Machine-learning estimates, not calculations

[ML-estimated HSE06] monoclinic HfO2 (P21/c), C on O's site next to Fe on Hf's site: binding energy (positive if they attract) (C_O(-2) + Fe_Hf(-1) → C_O–Fe_Hf(-3)) = -0.22 eV
[ML-predicted HSE06] monoclinic ZrO2, W_Zr-Fe_i complex (remark: shallow levels aren't counted): location of ε(0/-1) above the valence band edge = 4.64 eV
[surrogate HSE06] wurtzite ZnO, mobile interstitial Ga [+1]: migration barrier = 0.83 eV
[ML-HSE06] diamond cubic Si, sodium atom at an interstitial site next to a nickel interstitial: binding energy at E_F = the conduction band's bottom = 0.06 eV
[estimated HSE06] 4H-SiC, W on the C sublattice directly beside the Si_C substitutional defect (remark: shallow levels aren't counted): transition level for +2/+1 relative to the VBM = 1.8 eV
[estimated HSE06] diamond, Ge on C's site next to interstitial K: binding energy (positive if they attract) (Ge_C(0) + K_i(+1) + 2 e⁻ → Ge_C–K_i(-1)) = -0.1 eV
[surrogate HSE06] wurtzite GaN, Cu_i interstitial beside a Si atom occupying a Ga site: charge-neutral pair binding energy = 0.93 eV
[estimated HSE06] SiGe, ordered as zinc blende (the real alloy is random), nitrogen interstitial beside scandium in place of one germanium atom: binding energy (positive if they attract) (between neutral defects) = 1.17 eV
[ML-estimated HSE06] α-Al2O3, single Cu interstitial immediately neighbouring Zr at a site normally held by Al: pair binding energy for a Fermi level at mid-gap = -0.07 eV
[ML-predicted HSE06] Si2N2O (Cmc21), substitutional Sn on the Si sublattice beside O substituting for N (remark: shallow levels aren't counted): thermodynamic +1/-1 level above the valence band = 3.2 eV
[ML-HSE06] cubic BN, Cl occupying one N site adjacent to a single B vacancy: binding energy (positive if they attract) (Fermi level at the conduction band's bottom) = 4.17 eV
[ML-estimated HSE06] β-Ga2O3, Mg_Ga-W_Ga complex (remark: shallow levels aren't counted): transition level above valence band (0/-1) = 3.98 eV
[surrogate HSE06] hafnon, HfSiO4, Mg_Hf-Na_Si pair: fixed-charge binding energy (q = -2) = 1.12 eV
[ML-HSE06] wurtzite AlN, interstitial O atom with substitutional S on the N site as its nearest neighbour: neutral-state association energy = 2.5 eV
[estimated r2SCAN] bixbyite Y2O3, vacancy-assisted Cu on Y sites (with V_Y) with charge -5: kinetic barrier to long-range diffusion = 2.13 eV
[ML-predicted HSE06] cubic In2O3, Li_In substitution beside a Be_In substitution (remark: shallow levels aren't counted): -2/-3 level, VBM-referenced = 2.18 eV